1. film of Bi2Te2Se (0001) [R-3m] on RuAl2 (111) [Fddd]: ML-r2SCAN+rVV10 with HSE06 band edges valence band offset (film relative to the substrate) -1.25 eV
2. RuAl (110)/K2NiF4-structured Sr2TiO4 (001): ML-r2SCAN+rVV10 with HSE06 band edges n-type Schottky barrier height 0.45 eV
3. BaLa2O4 in Cm, #8: ML-r2SCAN and r2SCAN+rVV10 static dielectric constant 24.6
4. CaPt3AuB in P6/mmm, #191: ML-r²SCAN G 59 GPa
5. Ba3NCl3 in P21/m, (10-1) surface: ML-r²SCAN E_surf 0.23 J m⁻²
6. In0.1875Al0.125Ga0.6875As/Al0.1875Ga0.8125As0.75P0.25 on GaAs0.5625P0.4375(001): ML-HSE06 + spin-orbit coupling (remark: this method failed a lab check) conduction band offset (second layer relative to the first layer) 0.31 eV
7. Sc2Pd2Th in C2/c, #15: ML-r²SCAN bulk modulus K 92 GPa
8. a-Te-Zr-Ge (41 at.% Zr and 16 at.% Ge, balance Te): ML-r2SCAN+rVV10 (remark: a learned potential made the glass) mass per unit volume 5.96 g/cm^3